Estimates, from a fitted model

# ML-estimated melting point [K]; ML-estimated formation enthalpy per atom [eV/atom]
potassium chromium iodide K3Cr2I9: 782, -1.02
gadolinium disulfide: 1835, -1.96
Te3H5BrN2O: 520, -0.25
B4N: 2244, -0.45
Co3P2: 1473, -0.54
chromium silicide Cr15Si26: 1721, -0.28
Gd2SiBr2: 1420, -1.59
intermetallic TaW2: 3357, -0.05
gallium lead telluride Ga4PbTe3: 842, -0.39
sodium europium molybdenum oxide Na4Eu4MoO11: 1615, -2.78
Cs3In9Au: 756, -0.27
RbYbF4: 1315, -3.89
magnesium phosphide Mg7P10: 1312, -0.58
NaTiSeN: 1435, -1.32
GeNNaSe: 1043, -0.58
plumbic bromide: 394, -0.56